# Learned estimates of DFT results for possibly hypothetical materials (not first-principles results)

| Crystal | Symmetry | Case | Method | Remark | Result |
|---|---|---|---|---|---|
| amorphous Fe–Sb–Se (19 at.% Fe, 16 at.% Sb and 65 at.% Se) | - | - | ML-r2SCAN+rVV10 | a learned potential made the glass | formation energy relative to the pure elements -0.24 eV atom⁻¹ |
| USmSe6 | Amm2 | - | ML-r2SCAN+U+rVV10 | - | ΔHf -1.31 eV atom⁻¹ |
| CeP2O5 (021) surface | Pbam | - | ML-r2SCAN meta-GGA | - | surface energy per unit area 0.41 J/m2 |
| Mg2CdSe3 | Cc | interstitial Cu | an ML model of the study of a defect (r2SCAN+rVV10, against HSE06's band edges) | further charges may be stable | defect formation energy for a midgap Fermi level, minimized over the allowed atomic chemical potentials 0.96 eV |
| V4Si3C | Pmmm | migration of the vanadium interstitial, path: the easiest | ML-r2SCAN on a learned potential's paths | - | Em 0.64 eV |
| rhombohedral La2GeI2(0001) on hexagonal InGaO3(0001) | - | - | ML-r2SCAN+rVV10 with HSE06 band edges | - | hole barrier from La2GeI2 into InGaO3 2.83 eV |
| Ge/GaAs0.8125P0.1875 on GaAs(001) | - | - | ML-HSE06 + SOC | this method failed a lab check | electron barrier from Ge into GaAs0.8125P0.1875 0.10 eV |
| Sc3GaO6 | R-3 | Sc vacancy, in the growth that favours it most | ML-r2SCAN with HSE06 band edges | further charges may be stable | formation energy with the Fermi level at midgap 1.57 eV |
| Fe3Sc2Ge (10-10) surface | P6_3/mmc | - | ML-r2SCAN meta-GGA | - | E_vac − EF 3.64 eV |
| crystalline V3W gate electrode on a-Al2O3 | - | - | ML-r2SCAN meta-GGA | a learned potential made the glass | work per unit area to separate the interface without relaxation 3.40 J/m2 |
| In0.8125Ga0.1875As0.6875P0.3125–In0.375Al0.625As0.6875Sb0.3125 heterointerface, (110) orientation, at the in-plane lattice constant of GaAs | - | - | ML-HSE06 + SOC | this method failed a lab check | hole barrier from In0.8125Ga0.1875As0.6875P0.3125 into In0.375Al0.625As0.6875Sb0.3125 -0.24 eV |
| β-In0.5Ga1.5O3–β-AlIn0.25Ga0.75O3 heterointerface, (010) orientation, at the in-plane lattice constant of β-In0.25Ga1.75O3 | - | - | an ML model of a dielectric-dependent hybrid + SOC | this method failed a lab check | hole barrier from β-In0.5Ga1.5O3 into β-AlIn0.25Ga0.75O3 0.08 eV |
| Zn3Sr2As2O2 | I4/mmm | - | ML-r2SCAN meta-GGA | - | high-frequency dielectric constant ε∞ 8.01 |
| monolayer HfS2 on Cu(111) | - | - | ML-r2SCAN+rVV10 with HSE06 band edges | this method failed a lab check | electron injection barrier 0.25 eV |
| amorphous Si81N19 oxide | - | - | ML-r2SCAN meta-GGA | a learned potential made the glass | static relative permittivity 4.22 |
| Pr2NbO8P (100) surface | I-4m2 | - | ML-RPBE | - | E_ads(C) from RPBE 4.80 eV |